Estimated by a model fitted to DFT

Within ML-predicted HSE06, a N substitutional paired with a vanadium substitutional in cubic diamond (C) is found to have a complex binding energy (energy released on pairing) for N_C⁰ + vanadium_C⁰ -> (N_C–vanadium_C)⁰ of 3.2 eV.

The C interstitial paired with the Cu interstitial in polar orthorhombic HfO2 in No. 29 was studied in ML-HSE06, where its complex binding energy (energy released on pairing) for C_i²⁻ + Cu_i⁺ -> (C_i–Cu_i)⁻ equals 1.22 eV.

Mn_i diffusion in Ge (charge state +2) was studied in surrogate HSE06, where its migration barrier equals 0.51 eV.

Within estimated r²SCAN, Ta_i diffusion in 4H-SiC (charge state +2) is found to have a migration barrier of 2.46 eV.

The Co interstitial paired with an O self-interstitial in rutile SnO2 was studied in ML-estimated HSE06 (remark: shallow levels aren't counted), where its (0/+) donor level below the conduction band equals 0.88 eV.

Within ML-estimated HSE06, C_i diffusion in tetragonal SnO (charge state 0) is found to have a migration barrier of 1.48 eV.

Ag substituting for In paired with Sn substituting for In in InP was studied in surrogate HSE06, where its complex binding energy (energy released on pairing) for Ag_In²⁻ + Sn_In⁺ -> (Ag_In–Sn_In)⁻ equals 0.58 eV.

Nb on Mo's site next to Zn on Mo's site in 2H-MoS2 in P63/mmc was studied in ML-predicted HSE06 (remark: shallow levels aren't counted), where its (-/0) acceptor level above the valence band equals 0.13 eV.

Within ML-r²SCAN, vacancy-assisted diffusion of substitutional S on N sites in orthorhombic Si2N2O (charge state -2) is found to have a migration barrier of 4.68 eV.

Within ML-predicted HSE06, Br on S's site next to Ta on W's site in 2H-WS2 in P63/mmc is found to have a complex binding energy (energy released on pairing) for n-type limit, E_F = E_c of 0.62 eV.

Within ML-estimated HSE06, Cl substituting for O paired with the Cu interstitial in anatase TiO2 in No. 141 (remark: shallow levels aren't counted) is found to have a (5+/6+) transition level below the conduction band of 3.15 eV.

Within estimated HSE06, Mg substituting for Si paired with Se substituting for Ge in zinc blende Si0.5Ge0.5 in No. 216 (long-range-ordered alloy) is found to have a complex binding energy (energy released on pairing) for neutral pair from neutral constituents of 3.22 eV.